| Formula | Symmetry | System | Method | Remark | Result |
|---|---|---|---|---|---|
| tetragonal Sr-Ni-Sn compound SrNiSn₃ | No. 107 | (100) facet | an ML model of the study of adsorption in HSE06+D4 (starting from r2SCAN+rVV10's structures) | - | adsorption energy of S by HSE06+D4 -1.7 eV |
| amorphous Ta0.7P0.3O2.5 on Ge | - | - | ML-r2SCAN with hybrid band edges | a learned potential made the glass; this method failed a lab check | electron barrier 1.8 eV |
| Ge₃₉Se₃₈Te₁₇Sb₆ glass | - | - | ML-r2SCAN+rVV10 | a learned potential made the glass | formation energy -0.1 eV/atom |
| HfO₂-ZrO₂-Al₂O₃ glass (molar ratio 79.6:15.7:4.7) | - | - | ML-r2SCAN+rVV10 | a learned potential made the glass | Young's modulus 150 GPa |
| tetragonal silver vanadium oxide Ag₃VO₄ | No. 121 | (111) facet | ML-r2SCAN+rVV10 | - | surface energy 0.6 J/m2 |
| monoclinic BiSb₃S₆ | No. 11 | - | ML-r2SCAN and r2SCAN+rVV10 | - | static dielectric constant 89 |
| α-Ti₃SiC₂(0001) on tetragonal Ga₂AsP(100) [zincblende (110)] | - | - | ML-r2SCAN+rVV10 with HSE06 band edges | this method failed a lab check | electron barrier 0.8 eV |
| Ti(10-11)/1L PdS₂ junction | - | - | ML-r2SCAN+rVV10 with HSE06 band edges | this method failed a lab check | electron barrier 1.3 eV |
| rhombohedral zirconium bismuth sulfide Zr₂BiS | No. 160 | - | ML-DFT (r2SCAN) | - | shear modulus 45 GPa |
| Ta₈₂B₁₂Zr₆ glass | - | - | ML-DFT (r2SCAN) | a learned potential made the glass | formation energy 0.1 eV/atom |
| GaAs0.25P0.75/In0.0625Al0.9375P on Si(001) | - | - | ML-HSE06 + spin-orbit coupling | this method failed a lab check | electron barrier from the first layer into the second -0.4 eV |
| Mg₀.₇₇Sc₀.₂₃O₀.₇₇N₀.₂₃ glass | - | - | ML-DFT (r2SCAN) | a learned potential made the glass | static dielectric constant 13 |
| tetragonal potassium magnesium hydride K₃Mg₂H₇ | No. 139 | K vacancy (VK), in the growth that favours it most | ML-r2SCAN with HSE06 band edges | further charges may be stable | formation energy with Fermi level in mid gap 1.5 eV |
| tetragonal Zr₄Si₂GeTe₄P | No. 121 | - | ML-r2SCAN+rVV10 | - | estimated band gap 0.0 eV |
| RhIn on CdSe(10-10) | - | - | ML-r2SCAN with HSE06 band edges | this method failed a lab check | electron barrier 0.0 eV |
| Fm-3m CeO2(111) on Cmcm TiSi2(010) | - | - | ML-r2SCAN+rVV10 | this method failed a lab check | work of separation 2.5 J/m² |
| MgS–AlPSb (Sb content 25%) heterointerface, (110) orientation, at the in-plane lattice constant of GaAs | - | - | ML-HSE06 + spin-orbit coupling | this method failed a lab check | electron barrier from the first layer into the second -0.4 eV |
| orthorhombic Pt-Co compound Pt₅Co₃ | No. 65 | - | ML-DFT (r2SCAN) | - | formation energy -0.1 eV/atom |
| monoclinic lead niobium telluride PbNbTe₆ | No. 12 | (010) facet | ML-r2SCAN+rVV10 | - | surface energy 0.2 J/m2 |
| MgS–In₀.₂₅Al₀.₇₅As₀.₇₅P₀.₂₅ heterointerface, (001) orientation, at the in-plane lattice constant of GaAs | - | - | ML-HSE06 + spin-orbit coupling | this method failed a lab check | hole barrier from the first layer into the second -2.2 eV |
| tetragonal Pd-Re compound Pd₄Re | No. 139 | - | ML-DFT (PBEsol) | - | shear modulus 88 GPa |
| orthorhombic Ba-Al-Cu compound BaAlCu | No. 25 | - | ML-DFT (r2SCAN) | - | phonon-limited resistivity at 300 K 56 μΩ cm |
| Sr3AlWN5 | P21 | - | ML-DFT (r2SCAN) | - | electronic permittivity by r2SCAN 4.9 |
| trigonal GeSi₃₅C₃₆ | No. 156 | - | ML-DFT (r2SCAN) | - | electronic permittivity by r2SCAN 6.6 |